Crystal  Symmetry  Functional  Remark  Result
ML PbI₂/Co(0001) interface  -  ML-r2SCAN+rVV10  -  work of adhesion W_adh for rigid separation 0.59 J/m^2
AlSiOxNy glass (Al:Si = 71:29, O:N = 58:42)  -  ML-r2SCAN+rVV10  a learned potential made the glass  material density 3.04 g/cc
WV₂O₆  Pbcn  ML-r2SCAN+U+rVV10  -  hole mass 4.1 m_0
IrK₂F₆  P-3m1  ML-r²SCAN  without LO-TO splitting  highest-frequency Γ mode without LO–TO splitting 606 1/cm
Cd₄TeS₃  Pmm2  ML-r2SCAN+rVV10, without spin-orbit coupling, over all directions  -  average electron effective mass 0.143 m_0
In₀.₁₈₇₅Ga₀.₈₁₂₅As₀.₆₈₇₅Sb₀.₃₁₂₅/In₀.₃₇₅Al₀.₆₂₅As heterojunction, (001) orientation, at the in-plane lattice constant of GaP₀.₃₁₂₅Sb₀.₆₈₇₅  -  ML-HSE06 + SOC  this method failed a lab check  valence band lineup (In₀.₁₈₇₅Ga₀.₈₁₂₅As₀.₆₈₇₅Sb₀.₃₁₂₅ measured from In₀.₃₇₅Al₀.₆₂₅As) 0.59 eV
Ti(NO3)4  P21/c  ML-r2SCAN+rVV10  -  average electron effective mass 7.5 m_0
interface between Zr(0001) and LaAlO₃(11−20) (rhombohedral perovskite structure)  -  ML-r2SCAN+rVV10 with HSE06 band edges  -  Schottky barrier Φn 0.99 eV
TlLiSO₄  Cmcm  ML-HSE  -  predicted band-gap energy 5.18 eV
interface between Pb(001) and C-terminated WC(0001) (tungsten carbide structure)  -  ML-r2SCAN+rVV10  this method failed a lab check  W_sep 2.24 J/m^2
rhombohedral RbLaS₂(10-14) deposited on pyrochlore Lu₂Sn₂O₇(110)  -  ML-r2SCAN+rVV10  this method failed a lab check  W_sep 0.88 J/m^2
AuLu  Pm-3m  ML-GGA-PBEsol  -  shear modulus 39.4 GPa